Rough figures, taken from calculations and perturbed at random

[approximate HSE06] 2H-WSe2, rhenium–vacancy defect pair (Re_{W}–Va_{W}): (0/1−) thermodynamic transition level above the valence band edge = 0.37 eV
[approximate HSE06] monoclinic HfO2 (P21/c), C on O's site next to S on O's site (remark: C_O–S_O(+4) may not be converged; a level of C_O–S_O may be missing): (4+/2+) thermodynamic transition level above the valence band edge = 2.31 eV
[approximate HSE06] cubic Sc2O3, zirconium–zirconium defect pair (Zr_{Sc}–Zr_{Sc}): (2+/0) thermodynamic transition level above the valence band edge = 4.27 eV
[approximate HSE06] monoclinic ZrO2 (P21/c), carbon–nitrogen defect pair (C_{O}–N_{O}) (remark: a level of C_O–N_O may be missing): (3+/2+) thermodynamic transition level above the valence band edge = 2.85 eV
[approximate HSE06] HfSiO4 (I41/amd), La on Hf's site next to N on O's site (remark: La_Hf–N_O(+1) has rearranged away from the named sites; the host may rearrange around La_Hf–N_O(+1); the host may rearrange around La_Hf–N_O(+3)): (3+/1+) thermodynamic transition level above the valence band edge = 1.53 eV
[approximate HSE06] diamond cubic Si (Fd-3m), In on Si's site next to interstitial Ni: (0/1−) thermodynamic transition level above the valence band edge = 0.6 eV
[approximate HSE06] 4H-SiC, boron–carbon defect pair (B_{Si}–C_{i}): (0/1−) thermodynamic transition level above the valence band edge = 2.31 eV
[approximate HSE06] zinc blende SiGe (F-43m), boron–vacancy defect pair (B_{Ge}–Va_{Ge}), compositionally ordered alloy (remark: B_Ge–v_Ge(+1) can rearrange into a lower defect; B_Ge–v_Ge(0) can rearrange into a lower defect; at or just beyond a band edge in HSE06): (1+/0) thermodynamic transition level above the valence band edge = -0.47 eV